Estimated by a model fitted to DFT

Crystal & Theory & Remark & Result \\
\hline
FeP2(101)/SrHfO3(010) interface & surrogate r2SCAN+rVV10 & - & separation work 1.76 J/m^2 \\
CdZnTe2(112) [zincblende (110)]/CaCN2(01-12) interface & surrogate r2SCAN+rVV10 & - & separation work 0.36 J/m^2 \\
Ca(110)/MgB4(100) interface & surrogate r2SCAN+rVV10 & this method failed a lab check: work of separation & separation work 1.95 J/m^2 \\
Mo3Ge(100)/TaO2(110) interface & surrogate r2SCAN+rVV10 & - & separation work 2.43 J/m^2 \\
Ir3Si(001)/SrN2O6(100) interface & surrogate r2SCAN+rVV10 & this method failed a lab check: work of separation & separation work 1.8 J/m^2 \\
Ag(001) on Ti-ended Ti2AlC(0001) (211 MAX structure) & surrogate r2SCAN+rVV10 & this method has passed no lab check, and failed one on pairs that react & ideal work of separation (W_sep) 3.36 J/m^2 \\
Ni2B(101)/PrCuS2(001) interface & surrogate r2SCAN+rVV10 & this method failed a lab check: work of separation & separation work 1.8 J/m^2 \\
ErMg(111)/Ga(100) interface & surrogate r2SCAN+rVV10 & - & separation work 2.61 J/m^2 \\